Machine-learning estimates, not calculations

{"formula": "diamond cubic Si", "sg": "Fd-3m", "case": "interstitial Cl next to interstitial Ni", "xc": "estimated HSE06", "remark": "shallow levels aren't counted", "E(+/0) - E_VBM [eV]": 1.02}
{"formula": "hexagonal La2O3", "case": "rhenium hopping between interstitial positions, doubly positive", "xc": "ML-estimated r2SCAN", "migration barrier [eV]": 1.79}
{"formula": "HfSiO4", "sg": "I4_1/amd, no. 141", "case": "complex of a scandium substitutional on silicon and a nickel substitutional on hafnium", "xc": "ML-HSE06", "pairing energy (energy released on pairing) for (Ni(Hf)–Sc(Si))[+] formed from Ni(Hf)[0] + Sc(Si)[+] [eV]": 1.39}
{"formula": "bixbyite In2O3", "case": "complex of a tungsten substitutional on indium and an antimony substitutional on indium", "xc": "ML-estimated HSE06", "remark": "shallow levels aren't counted", "E(5+/4+) - E_VBM [eV]": 2.02}